Machine-learning estimates, not calculations

* alpha-CaF2, defect pair of interstitial H and a Nb dopant on a Ca site: ML-DFT-HSE06 binding energy of the complex (positive means attraction) for Nb_Ca^1- + H_i^1- → (Nb_Ca-H_i)^2- 0.24 eV
* beta-Ga2O3 (space group C2/m), defect pair of a native O interstitial and a Te dopant on an O site: estimated DFT-HSE06 binding energy of the complex (positive means attraction) for neutral defects 0.62 eV
* sapphire (Al2O3), defect pair of a Zn dopant on an Al site and a Li dopant on an Al site: ML-DFT-HSE06 binding energy of the complex (positive means attraction) for Li_Al^1+ + Zn_Al^1+ → (Li_Al-Zn_Al)^2+ 0.11 eV
* c-BN, defect pair of a B monovacancy and a Mg dopant on a B site: surrogate DFT-HSE06 binding energy of the complex (positive means attraction) for Mg_B^1- + V_B^0 → (Mg_B-V_B)^1- 1.22 eV